NbAlBe₂O₆ (space group #148) was studied in ML-r²SCAN shifted to the HSE06 gap, where its linear absorption coefficient (direct transitions, 589 nm) equals 0.0 per μm. PaCl₃ (space group #176) was studied in ML-r²SCAN+rVV10 and HSE06, where its optical polarizability equals 13.3 Å³ per formula unit.